Neural-network predictions for real and hypothetical materials (not simulated directly):

Compound & Method & Valence offset (film less substrate) [eV] \\
\hline
orthorhombic RbO(001)/β-K2SO4(010) & ML-r²SCAN+rVV10 with HSE06 band edges & 5.17 \\